Surrogate-model predictions

1. niobium diantimonide (001) (C2/m) covered by Ti₂InN(0001) (P6₃/mmc): ML-estimated r2SCAN+rVV10 ideal work of separation 3.98 J m-2
2. I4/mcm Cr5B3(001) on Fm-3m Co2MnAl(100): ML-estimated r2SCAN+rVV10 ideal work of separation 6.25 J m-2
3. Sr₃Ti₂O₇(001) (I4/mmm) covered by titanium(0001) (P6₃/mmc): ML-estimated r2SCAN+rVV10 (remark: this method failed a lab check: work of separation) ideal work of separation 1.89 J m-2
4. Pm-3m Cu3Au(110) on P3221 SiO2(10-10): ML-estimated r2SCAN+rVV10 (remark: this method failed a lab check: work of separation) ideal work of separation 1.97 J m-2